# Predictions of a model fitted to DFT for known or invented materials (not first-principles results)

We ran ML-DFT-r2SCAN on tetragonal TaCu5Co2 (space group I4/mmm, No. 139) and found that its minimum plasma frequency is 2.65 eV.
When rhombohedral Ca2IrCu3 (space group R-3m, No. 166) is calculated with ML-DFT-r2SCAN, the minimum plasma frequency is 3.63 eV.
When orthorhombic La2Al3Sc3 (space group Pmmm, No. 47) is calculated with ML-r2SCAN+rVV10, the minimum plasma frequency is 2.52 eV.
We ran ML-DFT-r2SCAN on IrRh3Au4 (space group P4/mmm) and found that its minimum plasma frequency is 4.23 eV.
When tetragonal Pd5AuGe (space group P4/mmm, No. 123) is calculated with ML-DFT-r2SCAN, the minimum plasma frequency is 5.17 eV.
We ran ML-DFT-r2SCAN on monoclinic AgPdTe3 (space group Pm, No. 6) and found that its minimum plasma frequency is 2.77 eV.
We ran ML-DFT-r2SCAN on orthorhombic V2SC (space group Cmcm, No. 63) and found that its minimum plasma frequency is 2.09 eV.
When monoclinic MnCo2Pd8 (space group C2/m, No. 12) is calculated with ML-DFT-r2SCAN, the minimum plasma frequency is 3.90 eV.